At the ML-r²SCAN+rVV10 level, monolayer SnO on ZrSiTe shows an unrelaxed work of adhesion of 0.39 J/m2. According to an ML model of a dielectric-dependent hybrid + SOC, La0.5Y0.5ScO3/YIn0.5Lu0.5O3 on KTaO3(001) (remark: this method failed a lab check) has a VBM of La$_{0.5}$Y$_{0.5}$ScO$_3$ relative to YIn$_{0.5}$Lu$_{0.5}$O$_3$ of -0.22 eV. At the ML-r²SCAN+rVV10 level, a-Ti$_{14.4}$Al$_{12.5}$Mg$_{7.2}$Zr$_{3.8}$O$_{62.2}$ (remark: a learned potential made the glass) shows a formation energy per atom (E$_{form}$) of -3.27 eV per atom. According to ML-r²SCAN+rVV10, Ba$_6$Se$_5$S (space group C2/m) has a bulk modulus B$_0$ of 42.0 GPa. According to ML-DFT-r2SCAN, Cu2MnTeS2 (space group Imm2) has a shear elastic modulus of 16.2 GPa. According to ML-r²SCAN with HSE06's shift, amorphous Fe45Al30B20Zr5 oxynitride with 7% N (remark: a learned potential made the glass; this method failed a lab check) has an estimated Tauc band gap of 4.13 eV. At the ML-DFT-r2SCAN level, RbNa$_2$SbF$_6$ (space group R3) shows a hole mass of 15.7 m_0. At the ML model of a dielectric-dependent hybrid + SOC level, the BiScO$_3$/Sr$_{0.5}$Pb$_{0.5}$Hf$_{0.5}$Ti$_{0.5}$O$_3$ interface, strained to LaGaO$_3$ (001) (remark: this method failed a lab check) shows a CBM of Sr$_{0.5}$Pb$_{0.5}$Hf$_{0.5}$Ti$_{0.5}$O$_3$ relative to BiScO$_3$ of -0.20 eV. According to ML-DFT-r2SCAN, W3Bi on amorphous SiO2 (remark: a learned potential made the glass) has an unrelaxed W$_{sep}$ of 0.13 J/m2. At the ML-DFT-HSE06 level, a N$_{\mathrm{O}}$ center in Al$_4$TiO$_8$ (space group C2/m) (remark: further charges may be stable) shows a (-/0) charge transition level above the VBM of 1.87 eV. At the ML-DFT-r2SCAN level, In4SbTe3 (space group R32) shows an ω$_p$ of 4.46 eV. According to ML-HSE06 + SOC, the Hg$_{0.125}$Zn$_{0.5625}$Cd$_{0.3125}$Se$_{0.4375}$Te$_{0.5625}$/Cd$_{0.3125}$Mg$_{0.6875}$Se interface, strained to GaSb (110) (remark: this method failed a lab check) has a VBM of Hg$_{0.125}$Zn$_{0.5625}$Cd$_{0.3125}$Se$_{0.4375}$Te$_{0.5625}$ relative to Cd$_{0.3125}$Mg$_{0.6875}$Se of 1.10 eV. At the ML-DFT-HSE06 level, CrVF$_7$ (space group Imma) shows an ε$_∞$ of 2.41. According to ML-r²SCAN+rVV10 with HSE06 band edges, cubic MgSe(100) on a rhombohedral AlF$_3$(10-14) substrate, coincidence cell 2 has a VBM of MgSe relative to AlF$_3$ of 6.11 eV. According to ML-r²SCAN+rVV10, Y2Co2Se5 (space group Cm) has a bulk modulus B$_0$ of 54 GPa. At the ML-DFT-r2SCAN level, a (101)-oriented surface of La$_2$Au$_2$Sn (space group Immm) shows a work function of 3.09 eV. At the ML-r²SCAN+U level, InCuF6 (space group P-1) shows a m$_e$* of 11.2 m_0. At the ML-DFT-r2SCAN level, a-HfO$_2$ covered by Ir$_3$C (remark: a learned potential made the glass; this method failed a lab check) shows an effective work function of the metal on the dielectric of 4.69 eV. According to ML-r²SCAN+U, ZnMnIr(PC$_4$)$_3$ (space group Cc) has a bulk modulus B$_0$ of 104 GPa. At the ML-DFT-r2SCAN level, the (10-11) surface of MnRh3 (space group P63/mmc) shows a surface formation energy of 2.30 J/m2. At the ML-DFT-r2SCAN level, Zr$_4$PtC$_2$ (space group Cmcm) shows an ω$_p$ of 3.08 eV. According to ML-r²SCAN+rVV10, a neutral Va$_{\mathrm{Se}}$ center in Ba$_3$Dy$_6$Se$_4$O$_8$ (space group Pnna) (Se-rich) has a ΔE$_f$ of 5.24 eV. At the ML-DFT-r2SCAN level, Zr$_6$O (space group P-31m) shows a formation energy per atom of -0.86 eV per atom. At the ML-DFT-r2SCAN level, Y$_5$Zr$_5$Ga$_4$Cu$_6$ (space group C2/m) shows an estimated band gap of 0.00 eV.